Learned estimates of DFT results for possibly hypothetical materials (not simulated directly)

| compound | functional | remark | result |
|---|---|---|---|
| junction between CaGe₀.₅Sn₀.₅O₃ and YGaO₃, strained to PbTiO₃ (001) | an ML model of a dielectric-dependent hybrid + spin-orbit coupling | this method failed a lab check | VBM of CaSn₀.₅Ge₀.₅O₃ relative to YGaO₃ -0.46 eV |
| junction between LaScO₃ and Ca₀.₅Ba₀.₅TiO₃, strained to SrTiO₃ (001) | an ML model of a dielectric-dependent hybrid + spin-orbit coupling | this method failed a lab check | VBM of LaScO₃ relative to Ba₀.₅Ca₀.₅TiO₃ -0.11 eV |
| Sr0.5Pb0.5TiO3/Sr0.5Pb0.5Hf0.25Ti0.75O3 on CaSn0.25Ti0.75O3(001) | an ML model of a dielectric-dependent hybrid + spin-orbit coupling | this method failed a lab check | VBM of Sr₀.₅Pb₀.₅TiO₃ relative to Sr₀.₅Pb₀.₅Hf₀.₂₅Ti₀.₇₅O₃ 0.06 eV |
| junction between Bi₀.₅La₀.₅GaO₃ and KTaO₃, strained to Ca₀.₅Pb₀.₅Zr₀.₅Ge₀.₅O₃ (001) | an ML model of a dielectric-dependent hybrid + spin-orbit coupling | this method failed a lab check | VBM of La₀.₅Bi₀.₅GaO₃ relative to KTaO₃ 0.77 eV |
| PbSn0.5Ti0.5O3/LaScO3 on BiScO3(001) | an ML model of a dielectric-dependent hybrid + spin-orbit coupling | this method failed a lab check | VBM of PbSn₀.₅Ti₀.₅O₃ relative to LaScO₃ 0.81 eV |
| junction between BaTi₀.₇₅Sn₀.₂₅O₃ and SrHfO₃, strained to YInO₃ (001) | an ML model of a dielectric-dependent hybrid + spin-orbit coupling | this method failed a lab check | VBM of BaSn₀.₂₅Ti₀.₇₅O₃ relative to SrHfO₃ 0.52 eV |
| Ba0.5Sr0.5TiO3/SrSnO3 on GdScO3(001) | an ML model of a dielectric-dependent hybrid + spin-orbit coupling | this method failed a lab check | VBM of Ba₀.₅Sr₀.₅TiO₃ relative to SrSnO₃ 1.06 eV |
| junction between Ag₀.₅K₀.₅NbO₃ and BaZrO₃, strained to Ba₀.₅Ca₀.₅Zr₀.₂₅Hf₀.₇₅O₃ (001) | an ML model of a dielectric-dependent hybrid + spin-orbit coupling | this method failed a lab check | VBM of K₀.₅Ag₀.₅NbO₃ relative to BaZrO₃ 0.70 eV |
| junction between β-Ga₂O₃ and β-In₀.₅Al₁.₅O₃, strained to β-AlGaO₃ (001) | an ML model of a dielectric-dependent hybrid + spin-orbit coupling | this method failed a lab check | VBM of β-Ga₂O₃ relative to β-Al₁.₅In₀.₅O₃ 0.17 eV |
| junction between β-Ga₀.₅Al₁.₅O₃ and β-AlGa₀.₇₅In₀.₂₅O₃, strained to β-Al₀.₅Ga₁.₅O₃ (010) | an ML model of a dielectric-dependent hybrid + spin-orbit coupling | this method failed a lab check | VBM of β-Al₁.₅Ga₀.₅O₃ relative to β-AlIn₀.₂₅Ga₀.₇₅O₃ -0.06 eV |
| junction between CaHfO₃ and BaSnO₃, strained to BaTiO₃ (001) | an ML model of a dielectric-dependent hybrid + spin-orbit coupling | this method failed a lab check | VBM of CaHfO₃ relative to BaSnO₃ 0.28 eV |
| junction between KNb₀.₇₅Ta₀.₂₅O₃ and LaSc₀.₅Al₀.₅O₃, strained to NdScO₃ (001) | an ML model of a dielectric-dependent hybrid + spin-orbit coupling | this method failed a lab check | VBM of KTa₀.₂₅Nb₀.₇₅O₃ relative to LaAl₀.₅Sc₀.₅O₃ 0.17 eV |